# Properties predicted by machine learning for real and hypothetical materials

Calculations on P2W2O11 in P21/m with ML-r2SCAN+rVV10 yield a bulk modulus of 55 GPa.

With ML-r2SCAN, we obtain for Hf2Mg2Cr4Ga3Au2 in Cm, no. 8 a bulk modulus of 101 GPa.

With ML-r2SCAN, we obtain for La3Y2Hf5N10 in P4mm, no. 99 a bulk modulus of 190 GPa.

With ML-r2SCAN+rVV10, we obtain for La2Be2Ag2Te7Se2 in P212121 a bulk modulus of 45.0 GPa.

Calculations on K2MnSe2 in Immm, no. 71 with ML-r2SCAN yield a bulk modulus of 24.5 GPa.

With ML-r2SCAN, we obtain for Ba2Pd2Sn in C2/c, no. 15 a bulk modulus of 48.0 GPa.

With ML-r2SCAN, we obtain for Zr2Fe4Al3 in P-3 a bulk modulus of 116 GPa.

Calculations on La4AgSc12 in Im-3m with ML-r2SCAN yield a bulk modulus of 45.2 GPa.

With ML-r2SCAN, we obtain for Fe2Zn5Pt in I4/mmm a bulk modulus of 138 GPa.

With ML-r2SCAN, we obtain for La2Zn3Al5 in Cmce a bulk modulus of 76 GPa.

Calculations on CuC2SeS2I3N2 in C2/m, no. 12 with ML-r2SCAN+rVV10 yield a bulk modulus of 14.9 GPa.

Calculations on TlSb4Se5S3 in Cm, no. 8 with ML-r2SCAN yield a bulk modulus of 19.6 GPa.

With ML-r2SCAN, we obtain for indium(I) tetrafluoroborate in Pnma, no. 62 a bulk modulus of 15.5 GPa.

With ML-r2SCAN, we obtain for Ce3MnO3 in Cmcm, no. 63 a bulk modulus of 89 GPa.

With ML-r2SCAN+U, we obtain for Na2Ni(PO4)F in P21/c a bulk modulus of 82 GPa.

With ML-r2SCAN+rVV10, we obtain for BaSrCdAs2 in Cmc21, no. 36 a bulk modulus of 43.3 GPa.